a-HfO2–La2O3–Nb2O5–Y2O3 (71.8 mol% HfO2, 11.5 mol% La2O3, 10.9 mol% Nb2O5, 5.8 mol% Y2O3) | ML-r2SCAN+rVV10 (remark: a learned potential made the glass) | formation energy: -3.62 eV/atom
orthorhombic KPbAs (Pnma, no. 62), temperature: 300 | ML-r2SCAN+rVV10 | mean lattice thermal conductivity with one isotope of each element at 300 K by the Boltzmann equation in r2SCAN: 0.75 W/(m K)
bilayer GaYTe | ML-r2SCAN+rVV10 (remark: this method failed a lab check) | work of separation: 0.317 J/m²
Ir68Zr25Hf7 metallic glass | ML-r2SCAN (remark: a learned potential made the glass; the modulus is about 15% above a fully relaxed glass's) | Young's modulus: 149 GPa
SnTiO4 (P2/c) | ML-r2SCAN+U | predicted band gap: 3.27 eV
tetragonal Ba3TiO5 (P4/mmm, no. 123), (210)-oriented surface | ML-r2SCAN | surface energy: 0.76 J/m2
1L-arsenene/Zr (0001) interface | ML-r2SCAN+rVV10 with HSE06 band edges (remark: this method failed a lab check) | electron barrier: 1.12 eV
Sr2SiSn2F12 (P-1) | ML-r2SCAN+rVV10 | hole mass: 3.9 m_e
crystalline W3Zn on amorphous HfO2 with 7 O/nm² between them | ML-r2SCAN (remark: a learned potential made the glass) | unrelaxed work of separation: 2.76 J/m²
hexagonal ZrNi3CuB (P6/mmm, no. 191) | ML-r2SCAN | shear modulus: 87 GPa
trigonal BaEu2I6 (P-31m, no. 162) | ML-HSE06 | predicted band gap: 3.38 eV
crystalline Ag3Ti on HfO2 | ML-r2SCAN (remark: a learned potential made the glass; this method failed a lab check) | effective work function: 3.89 eV